Surrogate-model predictions

Formula; Space group; System; Functional; Remark; Result
monoclinic HfO2; P21/c; Na on Hf's site next to a vacancy of O; surrogate HSE; shallow levels aren't counted; charge-state transition level (-1/-2) referenced to the VBM 4.65 eV
c-Si; -; complex of a manganese interstitial defect and a substitutional aluminum dopant; estimated HSE; shallow levels aren't counted; charge-state transition level (+1/0) referenced to the VBM 0.88 eV
alpha-Al2O3; -; complex of an iron-on-aluminum substitution and a calcium-on-aluminum substitution; ML-HSE; -; pairing energy (energy released on pairing) for Ca_Al^+1 + Fe_Al^+1 -> (Ca_Al-Fe_Al)^+2 0.47 eV
3C-SiC; F-43m; complex of a sulfur-on-carbon substitution and a platinum-on-silicon substitution; ML-estimated HSE; shallow levels aren't counted; charge-state transition level (+1/0) referenced to the VBM 1.02 eV
cassiterite (SnO2); -; complex of a nitrogen interstitial defect and a fluorine-on-oxygen substitution; estimated HSE; -; pairing energy (energy released on pairing) for F_O^+1 + N_i^+2 -> (F_O-N_i)^+3 -0.68 eV
wurtzite ZnO; -; complex of a carbon interstitial defect and a selenium-on-oxygen substitution; surrogate HSE; -; pairing energy (energy released on pairing) for Se_O^0 + C_i^+2 -> (Se_O-C_i)^+2 0.23 eV
wurtzite GaN; -; complex of an iron interstitial defect and a bromine-on-nitrogen substitution; ML-HSE; -; pairing energy (energy released on pairing) for Br_N^+2 + Fe_i^+2 -> (Br_N-Fe_i)^+4 -1.72 eV
beta-Si3N4; -; complex of a beryllium interstitial defect and an oxygen-on-nitrogen substitution; ML-predicted HSE; shallow levels aren't counted; charge-state transition level (+3/+1) referenced to the VBM 1.67 eV
bixbyite Y2O3; Ia-3; palladium hopping between interstitial positions, 1+ charge state; ML-predicted HSE; -; migration barrier 0.87 eV
wurtzite AlN; P63mc; complex of a manganese-on-aluminum substitution and a magnesium-on-aluminum substitution; ML-estimated HSE; -; pairing energy (energy released on pairing) for Mg_Al^-1 + Mn_Al^+2 -> (Mg_Al-Mn_Al)^+1 1.11 eV
alpha-quartz SiO2; -; complex of a lithium interstitial defect and a copper interstitial defect; estimated HSE; shallow levels aren't counted; charge-state transition level (0/-2) under the CBM 0.02 eV
monoclinic InGaZnO4; P2/m; complex of an iron interstitial defect and a tellurium-on-oxygen substitution, compositionally ordered alloy; estimated HSE; -; pairing energy (energy released on pairing) for Te_O^0 + Fe_i^+1 -> (Te_O-Fe_i)^+1 0.27 eV
rhombohedral LaAlO3; R-3c; Re on La's site next to interstitial Co; surrogate HSE; shallow levels aren't counted; charge-state transition level (+6/+5) referenced to the VBM 0.89 eV
monoclinic ZrO2; P21/c; diffusion of the N_O-V_O complex, 3+ charge state; ML-r²SCAN; -; migration barrier 1.82 eV
alpha-quartz GeO2; P3121; complex of a manganese interstitial defect and a silicon-on-oxygen substitution; ML-estimated HSE; -; pairing energy (energy released on pairing) for Si_O^+2 + Mn_i^+2 -> (Si_O-Mn_i)^+4 -0.66 eV
c-In2O3; -; complex of a fluorine interstitial defect and a lithium-on-indium substitution; ML-HSE; -; pairing energy (energy released on pairing) for Li_In^0 + F_i^0 -> (Li_In-F_i)^0 1.2 eV
wurtzite BeO; P63mc; chromium hopping between interstitial positions, 2+ charge state; ML-r²SCAN; -; migration barrier 1.96 eV
Ge-I; -; complex of a substitutional zinc dopant and a substitutional nickel dopant; ML-predicted HSE; -; pairing energy (energy released on pairing) for neutral pair from neutral constituents 0.59 eV
β-Ga2O3; C2/m; complex of an arsenic-on-oxygen substitution and an aluminum-on-gallium substitution; estimated HSE; shallow levels aren't counted; charge-state transition level (0/-1) under the CBM 1.51 eV
MgO; Fm-3m; Ti migration by the interstitial mechanism, rock-salt, charge 0; ML-r²SCAN; -; migration barrier 0.72 eV
zinc-blende AlAs; F-43m; nickel hopping between interstitial positions, 2+ charge state; estimated HSE; -; migration barrier 0.71 eV
c-BN; -; complex of a silicon-on-nitrogen substitution and an arsenic-on-nitrogen substitution; estimated HSE; shallow levels aren't counted; charge-state transition level (+3/+2) referenced to the VBM 0.29 eV
zinc-blende SiGe; -; complex of an oxygen interstitial defect and a fluorine interstitial defect, compositionally ordered alloy; estimated HSE; shallow levels aren't counted; charge-state transition level (+1/-1) referenced to the VBM 0.39 eV